Surrogate-model predictions

{"compound": "theta-Al2O3", "space_group": "C2/m", "system": "N on O's site next to Na on Al's site", "method": "ML-estimated hybrid DFT (HSE06)", "pair binding energy (N_O^2+ + Na_Al^0 ⇌ (N_O–Na_Al)^2+, positive = bound) [eV]": 3.92}
{"compound": "monoclinic HfO2", "space_group": "P21/c", "system": "In on Hf's site next to Na on Hf's site", "method": "estimated hybrid DFT (HSE06)", "pair binding energy (Fermi level at the conduction band minimum, positive = bound) [eV]": -0.53}
{"compound": "diamond cubic Si", "system": "Zn_Si–Mn_i center", "method": "ML-estimated hybrid DFT (HSE06)", "pair binding energy (Zn_Si^2- + Mn_i^+ ⇌ (Zn_Si–Mn_i)^-, positive = bound) [eV]": 1.5}
{"compound": "4H-SiC", "system": "F_C–Sb_Si center", "method": "ML-hybrid DFT (HSE06)", "pair binding energy (F_C^- + Sb_Si^+ ⇌ (F_C–Sb_Si)^0, positive = bound) [eV]": 2.35}
{"compound": "monoclinic ZrO2", "space_group": "P21/c", "system": "Ca_Zr–Si_O center", "method": "surrogate hybrid DFT (HSE06)", "pair binding energy (neutral pair from neutral constituents, positive = bound) [eV]": 4.86}
{"compound": "HfZrO4", "space_group": "Pc", "system": "Ag_Hf–P_Hf center, alloy with ordered site occupancy", "method": "ML-hybrid DFT (HSE06)", "pair binding energy (Fermi level at the conduction band minimum, positive = bound) [eV]": -0.63}